two-layer SnTe$_2$ by ML-r2SCAN+rVV10 (remark: this method failed a lab check) → energy per unit area required to separate the layers 0.323 J/m^2